Estimates, from a fitted model

Columns: ML-estimated highest zone-centre phonon frequency [cm⁻¹]; ML-estimated bulk modulus [gigapascals]; ML-estimated heat of formation [eV/at.]; ML-estimated total thermal conductivity [W/(m K)]
Be3PO5F, 1333 93 -3.04 6.2
Ag1 Ge2 Na1, 293 39.4 -0.07 3.73
Li0.04Tl0.96AsO4, 904 75 -1.20 4.28
Cs2 I7, 163 6.7 -0.83 0.373
Cs₃Sc₀.₄Sb₁.₆I₉, 190 12.1 -1.07 0.264
Cs₃GdO₁₂S₂.₉₄Se₀.₀₆, 1188 31.2 -2.24 1.26
KAs(SiO3)3 (space group P-6c2), 1157 82 -2.62 2.83
CsGaH4, 1811 9.2 -0.25 1.77
Ba₁.₉₂Sr₀.₀₈PdO₃, 547 95 -2.28 2.03
Eu4 H18 Mg4 Ni1, 1553 41.6 -0.48 3.78
K11Hg2P5, 318 19.1 -0.47 1.15
P₀.₄As₀.₆, 393 31.4 -0.02 9.1
Ga₁.₉₁Tl₀.₀₉O₃, 773 185 -2.19 8.2
Br6 Ir1 Rb2, 229 14.5 -1.15 0.62
Mg1 O7 Sr2 Ti2, 765 153 -3.37 2.43
K₃Cr₀.₈Ga₀.₂F₆, 551 40.3 -3.08 1.28